Estimates from a network trained on simulations for known or invented materials

Calculations on the (211) facet of ScMgPdZn [F-43m, No. 216] with ML-DFT (r2SCAN) yield a mean of the two principal surface stresses (tension positive) of 1.03 N/m.
Calculations on Sc4Cu3Ga [R-3m, No. 166] with ML-DFT (r2SCAN) yield a 11 component of the elastic stiffness tensor in Voigt notation of 164 GPa.